{"compound": "Tl2HfSeS2", "space_group": "P21/m", "system": "(001) surface", "method": "ML-r2SCAN+rVV10", "surface energy [J/m2]": 0.2}
{"compound": "Pt(100)/monolayer BiOBr junction", "method": "ML-r2SCAN+rVV10", "unrelaxed work of separation [J/m²]": 0.7}